Estimated by a model fitted to DFT

Compound & Method & Work of separation (WoS) [J m⁻²] \\
\hline
orthorhombic ZrGe(110) covered by tetragonal Nb3B2(110) & ML-estimated r²SCAN+rVV10 & 3.31 \\